Machine-learning estimates, not calculations

Within ML-HSE06, P substituting for C next to a Co_i interstitial in C [Fd-3m] is found to have a E_B (neutral) of 1.89 eV.